Approximate values from a learned model for materials that may not exist.

1. TaMo2C2 [No. 164]: ML-r²SCAN estimated band gap 0.00 eV